ordered Ga0.5Al0.5P (space group R3m, #160), germanium incorporated on the gallium sublattice (Ge_Ga) by an ML model of the study of a defect (r2SCAN, against HSE06's band edges) (remark: further charges may be stable) → defect's formation energy in mid-gap, under the growth that favours it 0.12 eV
BeInSiN3 (space group Cc, #9), lithium incorporated on the beryllium sublattice (Li_Be) by ML-HSE (remark: further charges may be stable) → transition level above valence band (0/-1) 0.51 eV
amorphous Ga-As-Se-Si (25 at.% As, 23 at.% Se and 17 at.% Si, balance Ga) by ML-r2SCAN+rVV10 (remark: a learned potential made the glass) → formation energy -0.24 eV/atom
MgIn3SiIr3 (space group Immm, #71) by ML-r²SCAN → predicted band gap 0.00 eV
CrPt3Au2 (space group C2/m, #12) by ML-r²SCAN → predicted band gap 0.00 eV
SrLaNiSbO6 (space group F-43m) by ML-r2SCAN+U → predicted band gap 3.42 eV
amorphous Pb55Ti45 oxide by ML-r2SCAN+rVV10 (remark: a learned potential made the glass) → formation energy -2.39 eV/atom
Ca6SiBi2 (space group I4/m, #87), interstitial hydrogen (H_i) by ML-HSE (remark: further charges may be stable) → transition level above valence band (+1/0) 0.50 eV
Sc2MoIn3 (space group Cmmm, #65) by ML-r²SCAN → shear modulus 51 GPa
amorphous Se-As-S-Ge (16 at.% As, 12 at.% S and 9 at.% Ge, balance Se) by ML-r2SCAN+D3 (remark: a learned potential made the glass) → formation energy -0.04 eV/atom
Eu contact to diamond(110) by ML-r2SCAN with HSE06 band edges (remark: this method failed a lab check) → electron barrier 3.92 eV
R-3m SrCN2(11-20)/F-43m ZnSe(110) interface by ML-r2SCAN+rVV10 (remark: this method failed a lab check) → work of separation 0.92 J/m²